Calculated results with some random noise added

With approximate HSE06, we obtain for Ta on W's site next to a vacancy of Se in 2H-WSe2 (P63/mmc) a binding energy (positive if they attract) (Ta_W(-1) + v_Se(0) → Ta_W–v_Se(-1)) of -0.09 eV.
Calculations on a V(O)-As(Si) pair in low quartz (SiO2) with approximate HSE06 yield a binding energy (positive if they attract) (As_Si(-1) + v_O(0) → As_Si–v_O(-1)) of 0.98 eV.
Calculations on a N(O)-Ge(Zr) pair in monoclinic ZrO2 with approximate HSE06 yield a binding energy (positive if they attract) (Ge_Zr(0) + N_O(+4) → Ge_Zr–N_O(+4)) of 1.81 eV.
Calculations on a Hf(Al)-Hf(Al) pair in wurtzite AlN (P6_3mc) with approximate HSE06 yield a binding energy (positive if they attract) (Hf_Al(+1) + Hf_Al(+1) → Hf_Al–Hf_Al(+2)) of -0.68 eV.
Calculations on Zn on Si's site next to interstitial O in diamond cubic Si (Fd-3m) with approximate HSE06 yield a binding energy (positive if they attract) (Fermi level at the conduction band's bottom) of -0.18 eV.
Calculations on a V(Ga)-Al(Ga) pair in hexagonal GaN with approximate HSE06 yield a transition level above valence band (0/-1) of 1.22 eV.
Calculations on a Mg(Sc)-Mg(Sc) pair in C-type Sc2O3 with approximate HSE06 (remark: the host may rearrange around Mg_Sc–Mg_Sc(+1)) yield a transition level above valence band (+1/0) of 0.32 eV.
With approximate HSE06, we obtain for a Ca(Al)-C(Al) pair in alpha-Al2O3 (R-3c) a binding energy (positive if they attract) (C_Al(-1) + Ca_Al(-1) → C_Al–Ca_Al(-2)) of -0.01 eV.
With approximate HSE06, we obtain for an In(Ga)-C(O) pair in β-Ga2O3 (remark: C_O–In_Ga(+4) may not be converged) a transition level above valence band (+4/+3) of 2.43 eV.
Calculations on In migration by the interstitial mechanism in YOF (R-3m) (rhombohedral, charge +3) with approximate HSE06 (remark: r2SCAN's barrier changed by +0.36 eV from the smaller supercell to the larger, so it may not be converged in the cell's size; In r2SCAN the search met a form with two or more host atoms on other elements' sites, 3.2 eV under the path's top; The lowest form's or the saddle's largest moves, in the smaller cell and then in HSE06, add up to over 0.8 Å, so HSE06's value is less sure) yield a migration barrier (within the (0 0 1) plane) of 3.29 eV.
With approximate HSE06, we obtain for C on O's site next to Y on Zr's site in HfZrO4 (Pc) (an ordered alloy) a binding energy (positive if they attract) (C_O(0) + Y_Zr(-1) → C_O–Y_Zr(-1)) of 0.33 eV.
With approximate HSE06, we obtain for Mg on Hf's site next to interstitial Cu in monoclinic HfO2 (P21/c) a transition level above valence band (0/-1) of 3.03 eV.
Calculations on Ga migration by the interstitial mechanism in ZrSiO4 (I41/amd) (zircon-type, charge +1) with approximate r2SCAN yield a migration barrier (along [0 0 1]) of 0.19 eV.
With approximate HSE06, we obtain for Fe migration by the interstitial mechanism in MgO (Fm-3m) (rock-salt, charge 0, unpaired electrons: 2) a migration barrier (in all three dimensions) of 0.04 eV.
With approximate r2SCAN, we obtain for Pd migration by the vacancy mechanism in NiSi (Pnma) (orthorhombic, on Ni's site, paired with a vacancy of Ni) a migration barrier (in all three dimensions) of 2.48 eV.
Calculations on Cl on C's site next to interstitial O in 4H-SiC (P63mc) with approximate HSE06 yield a transition level above valence band (+1/0) of 2.48 eV.